ML estimates for possibly hypothetical materials (not simulated directly):

We ran ML-r2SCAN meta-GGA on SrHfAl3Ge2 in R-3 (remark: probably metallic, and in good metals electrons carry most of the heat) and found that its minimum lattice thermal conductivity is 0.77 W/(m K).
We ran ML-r2SCAN meta-GGA on Zr3Co2AuAl3 in P-62m (remark: probably metallic, and in good metals electrons carry most of the heat) and found that its minimum lattice thermal conductivity is 1.1 W/(m K).
When orthorhombic Sr$_{2}$IrPt$_{2}$ in Immm is calculated with ML-r2SCAN meta-GGA (remark: probably metallic, and in good metals electrons carry most of the heat), the minimum lattice thermal conductivity is 0.52 W/(m K).
When triclinic Si$_{7}$H$_{9}$CuO$_{9}$Mo in P$\bar{1}$ is calculated with ML-r2SCAN+rVV10, the minimum lattice thermal conductivity is 0.9 W/(m K).
When monoclinic K$_{2}$Na$_{4}$HgGe$_{10}$Te$_{2}$ in C2/c is calculated with ML-r2SCAN+rVV10, the minimum lattice thermal conductivity is 0.45 W/(m K).
When monoclinic BaFe$_{2}$(TeO$_{3}$)$_{4}$ in P2/c is calculated with ML-r2SCAN+U, the minimum lattice thermal conductivity is 0.79 W/(m K).
When CrSb2 in C2/c is calculated with ML-r2SCAN meta-GGA (remark: probably metallic, and in good metals electrons carry most of the heat), the minimum lattice thermal conductivity is 0.50 W/(m K).
When triclinic AgF$_{2}$ in P$\bar{1}$ is calculated with ML-r2SCAN+rVV10, the minimum lattice thermal conductivity is 0.66 W/(m K).
We ran ML-r2SCAN meta-GGA on MnIr6Pt6Rh3 in P3 (remark: probably metallic, and in good metals electrons carry most of the heat) and found that its minimum lattice thermal conductivity is 0.9 W/(m K).
We ran ML-r2SCAN meta-GGA on tetragonal Y$_{3}$Ni$_{2}$Pd in P4/mmm (remark: probably metallic, and in good metals electrons carry most of the heat) and found that its minimum lattice thermal conductivity is 0.70 W/(m K).
When Sr5Ca3O12F in P63/m is calculated with ML-r2SCAN+U, the minimum lattice thermal conductivity is 1.1 W/(m K).
When cubic AlAg$_{5}$ in Fm$\bar{3}$m is calculated with ML-r2SCAN meta-GGA (remark: probably metallic, and in good metals electrons carry most of the heat), the minimum lattice thermal conductivity is 0.62 W/(m K).
When orthorhombic Ag$_{3}$Nb$_{2}$Ru in Cmmm is calculated with ML-r2SCAN meta-GGA (remark: probably metallic, and in good metals electrons carry most of the heat), the minimum lattice thermal conductivity is 0.75 W/(m K).
When tetragonal SrAgPd$_{4}$Ge$_{4}$ in P4/mmm is calculated with ML-r2SCAN meta-GGA (remark: probably metallic, and in good metals electrons carry most of the heat), the minimum lattice thermal conductivity is 0.62 W/(m K).
When Zn2Ga5Co2SnW in R-3m is calculated with ML-r2SCAN meta-GGA (remark: probably metallic, and in good metals electrons carry most of the heat), the minimum lattice thermal conductivity is 0.9 W/(m K).
When monoclinic Hf$_{4}$CrZn$_{3}$ in C2/m is calculated with ML-r2SCAN meta-GGA (remark: probably metallic, and in good metals electrons carry most of the heat), the minimum lattice thermal conductivity is 0.68 W/(m K).
When orthorhombic ordered CaGa$_{0.5}$Al$_{0.5}$ in Cmcm is calculated with ML-r2SCAN meta-GGA (remark: probably metallic, and in good metals electrons carry most of the heat), the minimum lattice thermal conductivity is 0.74 W/(m K).
When tetragonal VNi$_{9}$Al$_{2}$ in P4/mmm is calculated with ML-r2SCAN meta-GGA (remark: probably metallic, and in good metals electrons carry most of the heat), the minimum lattice thermal conductivity is 1.6 W/(m K).
When MgIr5Zn6 in Immm is calculated with ML-r2SCAN meta-GGA (remark: probably metallic, and in good metals electrons carry most of the heat), the minimum lattice thermal conductivity is 0.9 W/(m K).
When trigonal BaVAsS$_{6}$ in P312 is calculated with ML-r2SCAN meta-GGA, the minimum lattice thermal conductivity is 0.57 W/(m K).
We ran ML-r2SCAN meta-GGA on orthorhombic Sr$_{6}$AlGa$_{2}$Si$_{2}$Ge in Amm2 (remark: probably metallic, and in good metals electrons carry most of the heat) and found that its minimum lattice thermal conductivity is 0.56 W/(m K).
We ran ML-r2SCAN meta-GGA on orthorhombic Ca$_{3}$O$_{2}$Y$_{2}$ in Cmmm (remark: probably metallic, and in good metals electrons carry most of the heat) and found that its minimum lattice thermal conductivity is 0.72 W/(m K).
We ran ML-r2SCAN meta-GGA on LaCoRu in Imma (remark: probably metallic, and in good metals electrons carry most of the heat) and found that its minimum lattice thermal conductivity is 0.61 W/(m K).
When monoclinic Sr$_{2}$HfMnP$_{4}$ in P2/m is calculated with ML-r2SCAN meta-GGA (remark: probably metallic, and in good metals electrons carry most of the heat), the minimum lattice thermal conductivity is 0.79 W/(m K).